Estimated by a model fitted to DFT

Formula; Theory; Remark; W_sep [J/m²]
orthorhombic Pd₂B(010)/P-Ti₃AlC(100); ML-predicted r²SCAN+rVV10; -; 3.22
tetragonal Mn₂Au(001)/cubic CdS(110); ML-predicted r²SCAN+rVV10; this method failed a lab check: work of separation; 1.5
orthorhombic PtSi(100)/cubic InSb(111)A; ML-predicted r²SCAN+rVV10; this method failed a lab check: work of separation; 1.49
C2/m Pt3Si(11-1) on Fm-3m NaCl(100); ML-predicted r²SCAN+rVV10; this method failed a lab check: work of separation; 0.5
AgMg(110) on top of baddeleyite-type ZrO₂(−111); ML-predicted r²SCAN+rVV10; this method failed a lab check: a work of adhesion's change between two substrates; 0.82
Cmcm ScSi(010) on P-3m1 Hf2N2S(01-11); ML-predicted r²SCAN+rVV10; this method failed a lab check: work of separation; 1.24
ReO3-type ScF₃(110)/monoclinic ZrS₃(001); ML-predicted r²SCAN+rVV10; -; 0.15
Cmcm Hf3AlN(001) on Pm-3m LaPd3(110); ML-predicted r²SCAN+rVV10; -; 3.8
P63/mmc Er(10-10) on I4/mcm RbN3(112); ML-predicted r²SCAN+rVV10; this method failed a lab check: work of separation; 1.39
tetragonal SnO(001)/trigonal CaSb₂O₆(10-12); ML-predicted r²SCAN+rVV10; -; 0.71
orthorhombic NiSi(001)/cubic TbHg(110); ML-predicted r²SCAN+rVV10; -; 2.7
bct In(110)/hexagonal Pt₂Si₃(0001); ML-predicted r²SCAN+rVV10; -; 1.99
cubic YB₁₂(100)/rhombohedral La₄Ti₃O₁₂(10-14); ML-predicted r²SCAN+rVV10; this method failed a lab check: work of separation; 1.52
body-centered cubic Ta(110)/orthorhombic Ca₃SiO(001); ML-predicted r²SCAN+rVV10; this method failed a lab check: work of separation; 1.21
orthorhombic BaCO₃(001)/hexagonal BeO(10-10); ML-predicted r²SCAN+rVV10; -; 0.46
cubic LaNi₂(110)/Nowotny–Juza LiZnP(110); ML-predicted r²SCAN+rVV10; this method failed a lab check: work of separation; 1.98
orthorhombic HfSi₂(021)/monoclinic ZrSe₃(001); ML-predicted r²SCAN+rVV10; this method failed a lab check: work of separation; 0.75
cubic YZn(100)/trigonal Co₂AlSi₂(11-20); ML-predicted r²SCAN+rVV10; -; 2.98
I41/amd YSi2(001) on I41/amd Sn(110); ML-predicted r²SCAN+rVV10; -; 1.55
Fm-3m HgF2(111) on F-43m CuCl(111)A; ML-predicted r²SCAN+rVV10; -; 0.8
Cu3Au-type NbIr₃(100)/trigonal MgBr₂(0001); ML-predicted r²SCAN+rVV10; this method failed a lab check: work of separation; 0.33
CuPd(110) on top of YAlO₃(100); ML-predicted r²SCAN+rVV10; this method failed a lab check: a work of adhesion's change between two substrates; 1.33
tetragonal NbP(101)/cubic InAs(110); ML-predicted r²SCAN+rVV10; this method failed a lab check: work of separation; 1.78
I4/mmm TaNi2(001) on P-31m CdAs2O6(10-10); ML-predicted r²SCAN+rVV10; this method failed a lab check: work of separation; 3.17
cubic ZrB₁₂(110)/orthorhombic TiSi(110); ML-predicted r²SCAN+rVV10; -; 3.63
C2/c Nb2O5(100) on F-43m ZnS(110); ML-predicted r²SCAN+rVV10; -; 0.41
P4/mmm FeNi(100) on I-42m Cu2ZnGeS4(110); ML-predicted r²SCAN+rVV10; this method failed a lab check: work of separation; 1.9
cubic HoTl(110)/C15 PrPt₂(111); ML-predicted r²SCAN+rVV10; -; 2.8
I4/mcm Hf2Si(001) on P42/mnm RuO2(100); ML-predicted r²SCAN+rVV10; -; 5.6
cubic KZnF₃(100)/orthorhombic InS(100); ML-predicted r²SCAN+rVV10; -; 0.32
Be(0001) on top of Ta₂B(101); ML-predicted r²SCAN+rVV10; this method has passed no lab check, and failed one on pairs that react; 3.96
P63/mmc Zr(0001) on Fm-3m RbBr(110); ML-predicted r²SCAN+rVV10; this method failed a lab check: work of separation; 0.63